Machine-learning estimates for known or invented materials (not first-principles results)

ML-r2SCAN+rVV10 run on Pt₂Ge(101̄0) grown on Y₅Si₃(0001) (remark: this method failed a lab check) finished: separation work = 3.98 J/m²
ML-r2SCAN+rVV10 run on NaCl(100) grown on TiNiSn(110), fit 2 (remark: this method failed a lab check) finished: separation work = 0.57 J/m²
ML-r2SCAN+rVV10 run on FeCo(110) grown on CoSi₂(111), fit 3 (remark: this method failed a lab check) finished: separation work = 3.93 J/m²
ML-r2SCAN+rVV10 run on Pm-3m NiAl(111) on R3m Sb2TeSe2(0001), fit 2 (remark: this method failed a lab check) finished: separation work = 1.33 J/m²